| Compound | Method | Remark | Conduction band lineup (second layer measured from the first layer) [eV] |
|---|---|---|---|
| lead titanate/BiLu₀.₅Sc₀.₅O₃ heterostructure, pseudomorphic on SrSnO₃(001) | an ML model of a dielectric-dependent hybrid + SOC | this method failed a lab check | 1.1 |